Surrogate-model predictions

1. alpha-quartz SiO2 (P3221), C on O's site next to Y on Si's site: ML-HSE06 (remark: shallow levels aren't counted) charge-state transition level (2-/3-) referenced to the VBM 6.15 eV